Estimated by a model fitted to DFT

cubic diamond (C), Be at a substitutional site adjacent to Be at a substitutional site; ML-DFT-HSE06; association energy for neutral defects (energy released on pairing) 4.23 eV